Properties predicted by machine learning for known or invented materials (not first-principles results):

Calculations on Pnnm FeSe2(101) on R-3m RbSmSe2(10-14) with ML-r2SCAN+rVV10 with HSE06 band edges (remark: 4f levels left out) yield a hole barrier from FeSe2 into RbSmSe2 of 0.29 eV.